A fitted model's guesses for possibly hypothetical materials (not first-principles results):

When HfNiTeO6 (P-31c, #163) is calculated with ML-r2SCAN+U (remark: without LO-TO splitting), the highest Γ-point phonon frequency is 721 cm-1.